Machine-learning estimates, not calculations

Task: estimate the ML-predicted r2SCAN result for In(i) with charge +3 in SiC in F-43m (3C).
Answer: migration enthalpy 3.28 eV

Q: What does ML-r2SCAN give for Te_P bound to a nearest-neighbour P vacancy, q = +2 in GaP in F-43m (zinc-blende)?
A: The migration energy is 2.95 eV.